# A fitted model's guesses for real and hypothetical materials (not simulated directly)

Calculations on amorphous As65La35 oxynitride with 18% N with an ML model of a learned potential yield a density of 4.95 g/cm³.